# A fitted model's guesses for possibly hypothetical materials

ML-DFT-r2SCAN gives the (010) surface of orthorhombic BaIr5PtZnGa4 (space group Imm2) a *NH3 adsorption energy ΔE from r2SCAN of -1.0 eV.
an ML model of the study of adsorption in HSE06 (starting from r2SCAN's structures) predicts that the (001) surface of orthorhombic TmHO (space group Pnma) has an E_ads of H2O (HSE06) of -0.9 eV.
ML-DFT-r2SCAN gives the (111) surface of cubic Ru6Si2B (space group Fm-3m) a *CO adsorption energy ΔE from r2SCAN of -2.3 eV.
ML-DFT-r2SCAN gives the (10-11) surface of rhombohedral Hf6CoNiRh4 (space group R3) a *NH3 adsorption energy ΔE from r2SCAN of -1.2 eV.
ML-DFT-r2SCAN predicts that the (103) surface of tetragonal Ni3Cu21Ag2Au10 (space group P4/mmm) has a r2SCAN-calculated sulfur adsorption energy ΔE_S of -1.7 eV.
an ML model of the study of adsorption in HSE06 (starting from r2SCAN's structures) predicts that the (100) surface of orthorhombic Co9Sb2 (space group Pbam) has an adsorption energy E_ads of H at the HSE06 level of -0.6 eV.
an ML model of the study of adsorption in HSE06 (starting from r2SCAN's structures) predicts that the (11-2) surface of monoclinic Zr4Ti2Sn3Sb3Pb6 (space group Pm) has an adsorption energy E_ads of O at the HSE06 level of -1.6 eV.
an ML model of the study of adsorption in HSE06+D4 (starting from r2SCAN's structures) predicts that the (10-11) surface of hexagonal CrP (space group P-6m2) has an E_ads(S) from HSE06+D4 of -1.8 eV.
ML-RPBE predicts that the (101) surface of tetragonal ScAu2 (space group I4/mmm) has a H adsorption energy (RPBE) of -0.1 eV.
ML-DFT-r2SCAN predicts that the (11-23) surface of rhombohedral Zr13Te11S3 (space group R3m) has a r2SCAN-calculated sulfur adsorption energy ΔE_S of -3.1 eV.
an ML model of the study of adsorption in HSE06 (starting from r2SCAN's structures) gives the (012) surface of orthorhombic LaAl3Cu2C13 (space group Pmma) an E_ads of NH3 (HSE06) of -1.1 eV.
ML-RPBE predicts that the (100) surface of cubic Au3Tl (space group Pm-3m) has a N adsorption energy (RPBE) of 2.6 eV.